Learned estimates of DFT results (not simulated directly)

## KRb2TlCl6 in R-3, no. 148
ML-r²SCAN with spin–orbit coupling results
valence spin splitting coefficient α: 0.0000 eV Å

## Ca3SiC in Cmcm, no. 63
ML-r²SCAN results
permittivity at 633 nm (ε2): 9.0

## Zn7Cu17O24 in P6_322, no. 182
ML-r²SCAN shifted to the HSE06 gap results
birefringence at long wavelengths: 0.185

## Sr7Si7WSe7O45 in P312, no. 149
ML-r²SCAN results
strongest infrared line: 744 cm-1

## Pd2Pt2In in C2/c, no. 15
ML-r²SCAN+rVV10 results
density: 15.2 g/cm³

## FeOsTe4 in P2/m
ML-r²SCAN results
elastic constant (C44): 72.8 GPa

## SrPd2Mg2 in P4/nmm, no. 129
ML-r²SCAN results
resistivity times mean free path along best axis: 15.1 ×10⁻¹⁶ Ω m²

## Cs3OsN3 in P6_3/m, no. 176
ML-r²SCAN results
hole density of states mass: 10.5 m_e